Surrogate-model predictions

cubic Sc2O3 (space group Ia-3), N on O's site next to interstitial Cu / surrogate HSE06 (remark: shallow levels aren't counted) / transition level above valence band (+2/+1) 1.5 eV
cuprite Cu2O, Li occupying one Cu site next to a single Si atom replacing Cu / estimated HSE06 (remark: shallow levels aren't counted) / +1/0 level, VBM-referenced 1.58 eV